Note: every value here is a machine-learned estimate of the named method's result; none was calculated or measured. Some random noise has been added.

With the ML-predicted r²SCAN functional, the segregation energy (final minus initial energy as the dopant leaves the semiconductor interior for the best interface site) for a substitutional gallium atom where PdGa$_{5}$ meets Si(001) (remark: an idealized interface) works out to -0.99 eV.
In the case of lithium niobate-structured LiNbO$_{3}$(11-20) coated with Rh(001), with 3.7 atoms of oxygen per square nanometre at the boundary (remark: not checked against measurements), the relaxed separation work (lower of the values for leaving the impurity on the film or on the substrate) from ML-predicted r²SCAN is 1.1 J/m^2.
Entry for the hydrogen interstitial sitting between the GdSi$_{2}$ film and the Ge(001) surface (remark: an idealized interface): ML-predicted r²SCAN segregation energy per dopant atom = about -1.48 eV.
We report the ML-predicted HSE sequential binding energy (energy with which the preformed neutral cluster holds one further neutral interstitial) for lithium at an interstitial site added to a monovacancy with four S substituted in its first shell in diamond-cubic germanium as 1.3 eV.
Here the film-substrate work of separation (including relaxation, with the impurity remaining on the surface where it is more stable) for Au(001) in contact with FeB-structured TiSi(110) across an interface containing nitrogen impurities at 1.3e15 cm⁻² (remark: this method has passed no lab check, and failed one on pairs that react) is given by ML-predicted r2SCAN+rVV10 as about 1.6 J/m^2.
At the ML-predicted HSE level, the complex binding energy (energy released on pairing) for neutral pair from neutral constituents for the H_C–Mnᵢ complex in C (#227) is 10.71 eV.
We report the ML-predicted HSE binding energy of the added interstitial for one cobalt atom in an interstitial position held at the dopant-decorated vacancy NV in diamond cubic silicon (remark: all defects neutral) as 3.6 eV.
